Surrogate-model predictions

formula	method	remark	work of separation [J/m²]
Pmmn RuB₂(110) on a P6₃/mmc Ta₂GaC(0001) substrate	estimated r2SCAN+rVV10	-	5.7
I41md NbAs(001) on P63/mmc PtSb(10-11)	estimated r2SCAN+rVV10	-	3.67
P4/mmm CoPt(100) on an I4̄2d AgInSe₂(110) substrate	estimated r2SCAN+rVV10	this method failed a lab check: work of separation	1.88
R3̄c GaF₃(011̄2) on a R3̄ MgTiO₃(011̄2) substrate	estimated r2SCAN+rVV10	-	1.7
R3̄c Ni₃C(011̄2) on an I4/mmm WSi₂(101) substrate	estimated r2SCAN+rVV10	-	4.32
Fm3̄m PbTe(100) on a P3̄m1 HfS₂(0001) substrate	estimated r2SCAN+rVV10	-	0.35
Cmcm BaPd(010) on Pnma BaCO3(100)	estimated r2SCAN+rVV10	this method failed a lab check: work of separation	0.55
R3̄m AgScO₂(0001) on a Pbam Bi₂Al₄O₉(100) substrate	estimated r2SCAN+rVV10	-	1.55
P6/mmm ScB₂(112̄0) on a P4₂/mnm CrO₂(101) substrate	estimated r2SCAN+rVV10	-	3.76
Im3̄m Nb(110) on a P6₃/mmc Ru(0001) substrate	estimated r2SCAN+rVV10	-	5.36
Ni(111) on BaF2(110) (fluorite structure)	estimated r2SCAN+rVV10	this method failed a lab check: a work of adhesion's change between two substrates	0.51
P6₃mc ZnS(0001)A on a R3̄m TlErS₂(0001) substrate	estimated r2SCAN+rVV10	-	0.33
P6/mmm YB₂(101̄0) on a Fm3̄m Co(111) substrate	estimated r2SCAN+rVV10	-	5.19
P-3m1 SiTe2(0001) on Fm-3m RbCl(110)	estimated r2SCAN+rVV10	this method failed a lab check: work of separation	0.21
Cmcm AgCuS(110) on a P4mm BaTiO₃(100) substrate	estimated r2SCAN+rVV10	-	0.87
Pm3̄m ScRh₃(100) on a Pm3̄m ZrRh₃(100) substrate	estimated r2SCAN+rVV10	-	5.63
Pnma Ru₂Si(001) on a R3̄m CsICl₂(011̄2) substrate	estimated r2SCAN+rVV10	this method failed a lab check: work of separation	1.5
Pm3̄m MgAg(111) on an I4₁/amd YSi₂(001) substrate	estimated r2SCAN+rVV10	-	1.96
P2/c ZnWO₄(010) on a Fmmm Cs₂P₃(001) substrate	estimated r2SCAN+rVV10	-	0.36
P-3m1 SnS2(0001) on P21/c PrCuS2(001)	estimated r2SCAN+rVV10	-	0.32
Im-3m Na(110) on R-3c LaAlO3(11-20)	estimated r2SCAN+rVV10	this method failed a lab check: work of separation	0.7
R3̄m RbHoSe₂(0001) on a Fm3̄m MgO(100) substrate	estimated r2SCAN+rVV10	-	0.18
Fm-3m La(110) on Pnma ZrGe(010)	estimated r2SCAN+rVV10	-	2.45
Pm3̄n Cr₃Si(100) on a Fm3̄m RbCl(110) substrate	estimated r2SCAN+rVV10	this method failed a lab check: work of separation	0.82